| formula | symmetry | system | theory | remark | result |
|---|---|---|---|---|---|
| CaNiSnN<sub>2</sub> (calcium nickel tin nitride) | R3m | Sn interstitial | ML-HSE | further charges may be stable | ε(+/0) − E<sub>v</sub> 1.0 eV |
| K3PO4 | Pnma | - | ML-HSE | - | predicted band gap E<sub>g</sub> 6.0 eV |
| a-SiO<sub>2</sub>/a-HfO<sub>2</sub> (oxide layer: 75% C + 25% Dy) | - | - | ML-r²SCAN | a learned potential made the glass; this method failed a lab check; the HfO2 is largely crystalline | threshold voltage shift -0.50 V |
| La4AgIn12 | Im-3m | - | ML-r²SCAN | - | incompressibility 57 GPa |
| Pd<sub>2</sub>Hf<sub>3</sub>O<sub>10</sub> (palladium hafnium oxide) | C2/m | (201)-oriented surface | ML-r²SCAN | - | surface energy 1.3 J m⁻² |
| LaSc0.75In0.25O3/NaTaO3 on SrTiO3(001) | - | - | an ML model of a dielectric-dependent hybrid + SOC | this method failed a lab check | valence band offset E<sub>v</sub>(first layer) − E<sub>v</sub>(second layer) 0.3 eV |
| Mg<sub>2</sub>SnB<sub>2</sub> (magnesium tin boride) | R-3m | (0001)-oriented surface | ML-r2SCAN+rVV10 | - | surface energy 0.7 J m⁻² |
| amorphous Al54La46 oxynitride with 40% N | - | - | ML-HSE | a learned potential made the glass | predicted band gap including tail states 3.5 eV |
| cubic MgAl<sub>2</sub>O<sub>4</sub>(110)/trigonal BaMg<sub>2</sub>P<sub>2</sub>(0001) interface | - | - | ML-r2SCAN+rVV10 with HSE06 band edges | - | valence band offset E<sub>v</sub>(film) − E<sub>v</sub>(substrate) -3.6 eV |
| La<sub>5</sub>BaAg<sub>3</sub> intermetallic | P6<sub>3</sub>/mcm | (10-12)-oriented surface | ML-r²SCAN | - | surface energy 0.7 J m⁻² |
| NbPd3 on Si(111), with segregated O | - | - | ML-r2SCAN with HSE06 band edges | this method failed a lab check | Schottky barrier Φ<sub>n</sub> 0.6 eV |
| Nb<sub>10</sub>N<sub>7</sub> (niobium nitride) | C2/m | (110)-oriented surface | ML-DFT-LDA | - | WF 3.8 eV |